compound	space group	method	specific heat capacity at constant volume c<sub>V</sub> (T = 298 K) [J/(g K)]
Ca<sub>2</sub>NiZrO<sub>6</sub>	P2<sub>1</sub>/c	ML-r2SCAN	0.590
AcMn<sub>3</sub>Mo<sub>4</sub>O<sub>12</sub>	Im-3	ML-r²SCAN+U	0.404
zinc hexafluorosilicate	R-3	ML-r2SCAN	0.728
PdAl5	F-43m	ML-r2SCAN	0.548
InAlSeO6	P42nm	ML-r2SCAN	0.488
RbKSiSe<sub>3</sub>	C2/m	ML-r2SCAN	0.362
Sc<sub>3</sub>V<sub>6</sub>C<sub>8</sub>	R-3	ML-r2SCAN	0.563
CaMnSbO<sub>6</sub>	P-31c	ML-r²SCAN+U	0.549
Sc4Bi3Se	Cmmm	ML-r²SCAN+rVV10	0.218
BaCaGdNbO6	P222	ML-r2SCAN	0.390
La<sub>8</sub>MgZn<sub>3</sub>Te<sub>4</sub>S<sub>12</sub>	C2/m	ML-r2SCAN	0.298
ZrNbHgC	P-3m1	ML-r2SCAN	0.214
Ce2Tl2SeS3	R-3m	ML-r²SCAN+rVV10	0.220
CaCrAs<sub>2</sub>O<sub>7</sub>	P-1	ML-r²SCAN+U	0.567
Ti<sub>3</sub>Ni<sub>20</sub>Pd<sub>6</sub>	Fm-3m	ML-r2SCAN	0.344
IrIn3	P63/mmc	ML-r2SCAN	0.180